Values estimated by a neural network for known or invented materials (not calculations)

crystal; space group; method; result
CdIn4MgS8; R3m, no. 160; ML-r2SCAN+rVV10; Young's modulus (Y) 66 GPa
Sn(IO3)4 (stannic iodate); P-1, no. 2; ML-r2SCAN + SOC; SOC-induced spin-splitting parameter α (conduction band) 0.000 eV Å